Rough figures, taken from calculations and perturbed at random

1. monoclinic hafnia, complex of S at the O position and the H interstitial: approximate HSE06 hybrid DFT (remark: a level of S_O–H_i may be missing) pair binding energy (Fermi level in the middle of the gap, positive if bound) 0.49 eV